Estimates for ideal, clean interfaces

Fdd2 Y3Ge5(011) on P-421m BaTe3(001) was studied in estimated r2SCAN+rVV10 (remark: this method failed a lab check: work of separation), where its work of separation equals 0.93 J/m^2.
Bi2O2Se(112) [I4/mmm] covered by MnO2(100) [P4_2/mnm] was studied in estimated r2SCAN+rVV10, where its work of separation equals 0.75 J/m^2.
SnO2(101) [P4_2/mnm] covered by ScRh3(111) [Pm-3m] was studied in estimated r2SCAN+rVV10 (remark: this method failed a lab check: work of separation), where its work of separation equals 2.78 J/m^2.
Within estimated r2SCAN+rVV10, Ca4As2O(101) [I4/mmm] covered by Zn(0001) [P6_3/mmc] (remark: this method failed a lab check: work of separation) is found to have a work of separation of 1.06 J/m^2.
Sb2S3(100) [Pnma] covered by LaRh(010) [Cmcm] was studied in estimated r2SCAN+rVV10 (remark: this method failed a lab check: work of separation), where its work of separation equals 1.88 J/m^2.
CoCr2O4(111) [Fd-3m] covered by In(101) [I4/mmm] was studied in estimated r2SCAN+rVV10 (remark: this method failed a lab check: work of separation), where its work of separation equals 1.29 J/m^2.
Within estimated r2SCAN+rVV10, P4/nmm Ta2Se(001) on Fm-3m Pt(100) is found to have a work of separation of 1.68 J/m^2.
Within estimated r2SCAN+rVV10, F-43m GaAs(110) on R-3m Ba3As2O8(0001) is found to have a work of separation of 0.33 J/m^2.
HfN(001) (rock salt structure) with an Y(0001) overlayer was studied in estimated r2SCAN+rVV10 (remark: this method has passed no lab check, and failed one on pairs that react), where its work of separation equals 2.56 J/m^2.
CaHBr(001) [P4/nmm] covered by Ni2Si(001) [Pnma] was studied in estimated r2SCAN+rVV10 (remark: this method failed a lab check: work of separation), where its work of separation equals 0.41 J/m^2.
R-3c Al2O3(0001) on P42/mnm ZnF2(101) was studied in estimated r2SCAN+rVV10, where its work of separation equals 1.2 J/m^2.
Within estimated r2SCAN+rVV10, CdSnP2(101) [I-42d] covered by ZnTe(110) [F-43m] is found to have a work of separation of 0.62 J/m^2.
Sb2Te(0001) [P-3m1] covered by Os(0001) [P6_3/mmc] was studied in estimated r2SCAN+rVV10, where its work of separation equals 2.21 J/m^2.
Within estimated r2SCAN+rVV10, TbHg(100) [Pm-3m] covered by V2C(110) [Pbcn] is found to have a work of separation of 3.6 J/m^2.
TiO2-terminated SrTiO3(001) (cubic perovskite structure) with an Os(0001) overlayer was studied in estimated r2SCAN+rVV10 (remark: this method failed a lab check: a work of adhesion's change between two substrates), where its work of separation equals 1.71 J/m^2.
Within estimated r2SCAN+rVV10, AlNbO4(001) [C2/m] covered by Bi2Se3(0001) [R-3m] is found to have a work of separation of 0.22 J/m^2.
Sb2TeSe2(0001) [R3m] covered by YH2(110) [Fm-3m] was studied in estimated r2SCAN+rVV10 (remark: this method failed a lab check: work of separation), where its work of separation equals 1 J/m^2.
Within estimated r2SCAN+rVV10, TcP3(100) [Pnma] covered by ScAlN2(100) [Pmc2_1] [wurtzite (11-20)] is found to have a work of separation of 2.01 J/m^2.
Pm-3m LaPb3(100) on P2/c ScNbO4(010) was studied in estimated r2SCAN+rVV10 (remark: this method failed a lab check: work of separation), where its work of separation equals 1.21 J/m^2.
Within estimated r2SCAN+rVV10, GaN(110) [F-43m] covered by KPrO2(0001) [R-3m] is found to have a work of separation of 0.65 J/m^2.
ThTe(100) [Pm-3m] covered by Mo3Al2C(110) [P4_132] was studied in estimated r2SCAN+rVV10, where its work of separation equals 4.09 J/m^2.
LaMg(110) [Pm-3m] covered by TaP(001) [I4_1md] was studied in estimated r2SCAN+rVV10, where its work of separation equals 3.57 J/m^2.
SnO2(101) [P4_2/mnm] covered by Bi3Se4(0001) [R-3m] was studied in estimated r2SCAN+rVV10 (remark: this method failed a lab check: work of separation), where its work of separation equals 0.62 J/m^2.
NbRu(101) [P4/mmm] covered by Cu(110) [Fm-3m] was studied in estimated r2SCAN+rVV10, where its work of separation equals 3.88 J/m^2.